Neural-network predictions for possibly hypothetical materials (not calculations).

Within ML-HSE06 with spin–orbit coupling, the junction between ZnxCd1−xSe (x = 0.8125) and MgS1−xTex (x = 0.125) on a (001) Si0.25Ge0.75 substrate (remark: this method failed a lab check) is found to have a valence-band edge of Zn0.8125Cd0.1875Se above that of MgS0.875Te0.125 of 0.7 eV.